ML estimates for materials that may not exist (not simulated directly).

| Crystal | Space group | Case | Theory | Remark | Result |
|---|---|---|---|---|---|
| Cu12Co8U5Si10 | C2/m | - | ML-hybrid DFT (HSE06) | - | estimated band gap 0.00 eV |
| 1L-antimonene in contact with Tl(0001) | - | - | ML-r2SCAN+rVV10 with HSE06 band edges | this method failed a lab check | electron barrier 0.55 eV |
| interface between Al(111) and W2B(101) | - | - | ML-r2SCAN+rVV10 | this method failed a lab check | work of separation 3.95 J/m² |
| Zr7SiO16 | P1 | 300 K | ML-DFT (r2SCAN) | - | isotopically pure lattice thermal conductivity 3.3 W/(m K) |
| GeAs2O4 | P21/c | - | ML-hybrid DFT (HSE06) | - | estimated band gap 4.12 eV |
| BaRh2Co3 | P6/mmm | neutral Rh vacancy, Rh-rich | ML-DFT (r2SCAN) | - | formation energy 0.72 eV |
| (100)-oriented NiCu2Gd2 surface | P4/mbm | - | ML-DFT (r2SCAN) | - | work function 3.21 eV |
| monolayer InSe on Ti(0001) | - | - | ML-r2SCAN+rVV10 with HSE06 band edges | this method failed a lab check | electron barrier 0.99 eV |
| (100)-oriented BeFr2Se2 surface | Cmce | - | ML-DFT (r2SCAN) | - | ionization energy 3.58 eV |
| a-SiO2/a-HfO2 (oxide layer: 50% Sn + 50% Zr) | - | - | ML-DFT (r2SCAN) | a learned potential made the glass; this method failed a lab check; the HfO2 is largely crystalline | threshold shift -0.101 V |
| La0.5Sr0.5O0.91N0.23/4H-SiC interface | - | - | ML-r2SCAN with hybrid band edges | a learned potential made the glass; this method failed a lab check | electron barrier -0.65 eV |
| NbSnO4 | Cm | Rh interstitial | an ML model of the study of a defect (r2SCAN, against HSE06's band edges) | further charges may be stable | defect's formation energy in mid-gap, under the growth that favours it 2.04 eV |
| carbon in rhodium at 600 K | - | - | ML-DFT (r2SCAN) | - | free energy of segregation to grain boundaries -0.75 eV |
| SO5As | P-1 | - | ML-r2SCAN+U | - | bulk modulus 45.1 GPa |
| In2Bi3O6 | P4/mbm | - | ML-DFT (r2SCAN) | - | shear modulus 22.6 GPa |
| ε-GaSe(0001)/CsO(011) heterojunction | - | - | ML-r2SCAN+rVV10 with HSE06 band edges | - | valence offset (film less substrate) -0.80 eV |